{"compound": "LiPd(IO3)4", "space_group": "#2", "method": "ML-r2SCAN + spin-orbit coupling", "r2SCAN E_g w/ SOC [eV]": 1.2}